According to ML-r2SCAN meta-GGA, the (11-1) surface of FeNbO4 (P2/c) has an ionisation energy of 6.9 eV.
According to an ML model of a learned potential, non-crystalline SiO2–Sc2O3–MgO (49.4 mol% SiO2, 17.6 mol% Sc2O3, 32.9 mol% MgO) has a ρ_mass of 2.9 g/cm^3.
At the ML-r2SCAN with HSE06's shift level, non-crystalline La0.45Y0.2Hf0.19Zr0.16O0.74N0.63 (remark: a learned potential made the glass; this method failed a lab check) shows an estimated Tauc gap of 3.0 eV.
According to ML-r2SCAN+rVV10, HgCdCl4 (R-3m) (temperature: 300) has an average lattice thermal conductivity κ_L at 300 K without isotope scattering (Boltzmann transport equation, r2SCAN) of 1.4 W/mK.
At the ML-TASK level, Lu4Pb3O12 (P-1) shows an estimated band gap of 1.8 eV.
At the ML-HSE06 hybrid DFT level, La2InCuAgP2Ir (P4/nmm) shows an estimated band gap of 0.0 eV.
At the ML-r2SCAN meta-GGA level, ZrC in contact with ZnO(10-10) shows a specific interfacial energy of -1.4 J m⁻².
According to ML-HSE06 with spin–orbit coupling, Cd0.5625Mg0.4375Se0.6875Te0.3125/In0.25Al0.75P on InAs0.8125Sb0.1875(001) (remark: this method failed a lab check) has a valence band discontinuity ΔE_v (positive if higher in Cd0.5625Mg0.4375Se0.6875Te0.3125) of -0.5 eV.